Task: estimate the ML-r2SCAN with HSE06 band edges result for a P interstitial in AlSnPO$_6$ (P312) (at the defect's most favorable μ limit) (remark: further charges may be stable).
Answer: formation energy with Fermi level in mid gap 4.22 eV

Q: What does ML-r2SCAN+rVV10 with HSE06 band edges give for a S vacancy in As$_2$S$_3$ (C2/m) (at the defect's most favorable μ limit) (remark: further charges may be stable)?
A: The formation energy with Fermi level in mid gap is 0.92 eV.

Q: What does an ML model of the study of a defect (r2SCAN, against HSE06's band edges) give for the N interstitial in ZnSnO$_3$ (R3c) (remark: further charges may be stable)?
A: The defect's formation energy in mid-gap, under the growth that favours it is 5.06 eV.

Q: What does an ML model of the study of a defect (r2SCAN+rVV10, against HSE06's band edges, with one trapped carrier's self-interaction removed) give for Si on Al's site in Al2Te2Se (Imm2) (remark: further charges may be stable)?
A: The defect's formation energy in mid-gap, under the growth that favours it is 0.99 eV.

Task: estimate the ML-r2SCAN with HSE06 band edges result for a Cd vacancy in Ta$_2$Cd$_3$In$_5$Ga$_3$O$_{20}$ (Cmcm) (at the defect's most favorable μ limit) (remark: further charges may be stable).
Answer: formation energy with Fermi level in mid gap 2.82 eV

Q: What does an ML model of the study of a defect (r2SCAN, against HSE06's band edges) give for a Fe-for-Co substitution in CoSbS (P2$_1$3) (remark: further charges may be stable)?
A: The defect's formation energy in mid-gap, under the growth that favours it is 0.74 eV.

Q: What does ML-r2SCAN with HSE06 band edges give for Sb on Cu's site in LaCuSnS3 (Pnma) (in the growth that favours it most) (remark: further charges may be stable)?
A: The formation energy with Fermi level in mid gap is 1.93 eV.

Q: What does ML-r2SCAN+rVV10 with HSE06 band edges give for a Si-for-Ga substitution in GaSb (P6$_3$mc) (at the defect's most favorable μ limit) (remark: further charges may be stable)?
A: The formation energy with Fermi level in mid gap is 0.86 eV.

Q: What does ML-r2SCAN with HSE06 band edges give for a Ge vacancy in NaGeSe$_2$ (P$\bar{1}$) (at the defect's most favorable μ limit) (remark: further charges may be stable)?
A: The formation energy with Fermi level in mid gap is 1.30 eV.

Q: What does ML-r2SCAN with HSE06 band edges give for a Zn vacancy in ZnGeF$_6$ (R$\bar{3}$) (at the defect's most favorable μ limit) (remark: further charges may be stable)?
A: The formation energy with Fermi level in mid gap is 0.94 eV.

Task: estimate the ML model of the study of a defect (r2SCAN+rVV10, against HSE06's band edges) result for the F interstitial in In$_2$AsP (P$\bar{4}$m2) (remark: further charges may be stable).
Answer: defect's formation energy in mid-gap, under the growth that favours it 0.87 eV

Task: estimate the ML-r2SCAN+rVV10 with HSE06 band edges result for Cr on Bi's site in BiSbTe3 (P2/m) (in the growth that favours it most) (remark: further charges may be stable).
Answer: formation energy with Fermi level in mid gap 0.25 eV

Task: estimate the ML-r2SCAN+rVV10 with HSE06 band edges result for Mg on Al's site in AgCd2AlTe4 (I-42m) (in the growth that favours it most) (remark: further charges may be stable).
Answer: formation energy with Fermi level in mid gap 0.23 eV

Q: What does an ML model of the study of a defect (r2SCAN, against HSE06's band edges) give for Ga on Cs's site in CsCa3SiAs (P-421m) (remark: further charges may be stable)?
A: The defect's formation energy in mid-gap, under the growth that favours it is 1.73 eV.

Q: What does ML-r2SCAN with HSE06 band edges give for tungsten incorporated on the tantalum sublattice in CsTa3O12Se2 (P-3m1) (in the growth environment that most promotes this defect) (remark: further charges may be stable)?
A: The formation energy with Fermi level in mid gap is -0.34 eV.

Task: estimate the ML-r2SCAN with HSE06 band edges result for an O interstitial in Ba$_3$Ti$_2$O$_7$ (I4/mmm) (at the defect's most favorable μ limit) (remark: further charges may be stable).
Answer: formation energy with Fermi level in mid gap 2.05 eV

Task: estimate the ML-r2SCAN+rVV10 with HSE06 band edges result for a Sr interstitial in SrPbSe$_2$ (R$\bar{3}$m) (at the defect's most favorable μ limit) (remark: further charges may be stable).
Answer: formation energy with Fermi level in mid gap 2.68 eV

Task: estimate the ML-r2SCAN+rVV10 with HSE06 band edges result for Eu on Sc's site in MgSc2Se4 (R3m) (in the growth that favours it most) (remark: further charges may be stable).
Answer: formation energy with Fermi level in mid gap 0.81 eV

Q: What does ML-r2SCAN with HSE06 band edges give for a W interstitial in Sr$_3$W$_2$O$_9$ (C2/c) (at the defect's most favorable μ limit) (remark: further charges may be stable)?
A: The formation energy with Fermi level in mid gap is -1.55 eV.

Q: What does an ML model of the study of a defect (r2SCAN, against HSE06's band edges) give for Ti on Ga's site in Ga2SiS (I-42d) (remark: further charges may be stable)?
A: The defect's formation energy in mid-gap, under the growth that favours it is 2.74 eV.

Task: estimate the ML model of the study of a defect (r2SCAN, against HSE06's band edges) result for the F interstitial in Ba$_2$SrO$_3$ (C2/c) (remark: further charges may be stable).
Answer: defect's formation energy in mid-gap, under the growth that favours it 0.65 eV

Q: What does ML-r2SCAN with HSE06 band edges give for a N-on-C antisite in C$_{13}$H$_{10}$N$_2$O$_6$ (P$\bar{1}$) (at the defect's most favorable μ limit) (remark: further charges may be stable)?
A: The formation energy with Fermi level in mid gap is 1.31 eV.

Q: What does ML-r2SCAN with HSE06 band edges give for a Sr-for-Cs substitution in Cs$_{14}$Zn$_9$Te$_{14}$S$_{10}$ (C2) (at the defect's most favorable μ limit) (remark: further charges may be stable)?
A: The formation energy with Fermi level in mid gap is 0.91 eV.

Q: What does ML-r2SCAN with HSE06 band edges give for a N-for-Si substitution in AgCuHgSiS$_4$ (I$\bar{4}$) (at the defect's most favorable μ limit) (remark: further charges may be stable)?
A: The formation energy with Fermi level in mid gap is 3.65 eV.